Surrogate-model predictions

monoclinic HfO2, F atom occupying an O site next to an extra, interstitial Mn atom
functional: ML-estimated HSE06
binding energy (Fermi level at the conduction band's bottom): 0.91 eV

4H-SiC, P on C's site next to Sb on Si's site
functional: ML-HSE06
association energy for P_C(+1) + Sb_Si(+1) + 2 e⁻ → P_C–Sb_Si(0): 0.18 eV